Machine-learning estimates, not calculations

We ran surrogate r2SCAN+rVV10 on I4₁/amd TaBO₄(100) on top of Fm3̄m ThO₂(110) and found that its work of separation W_sep is 1.2 J/m^2. When Pm3̄m SrMg(100) on top of Pm3̄m ScAl₃(111) is calculated with surrogate r2SCAN+rVV10, the work of separation W_sep is 1.6 J/m^2. We ran surrogate r2SCAN+rVV10 on P3₁21 GeO₂(101̄1) on top of P2/c MgWO₄(110) and found that its work of separation W_sep is 1.4 J/m^2. We ran surrogate r2SCAN+rVV10 on P-3m1 Ti2O(0001) on R-3m MoB2(10-14) and found that its work of separation W_sep is 5.6 J/m^2. When a Ru(0001)/TeO₂(101) stack is calculated with surrogate r2SCAN+rVV10 (remark: this method failed a lab check: a work of adhesion's change between two substrates), the work of separation W_sep is 1.4 J/m^2. We ran surrogate r2SCAN+rVV10 on I4/m Ta4N5(001) on P4mm BaTiO3(110) (remark: this method failed a lab check: work of separation) and found that its work of separation W_sep is 2.1 J/m^2. We ran surrogate r2SCAN+rVV10 on Fm3̄m YSb(100) on top of Pm3̄m HfRu(100) and found that its work of separation W_sep is 2.7 J/m^2.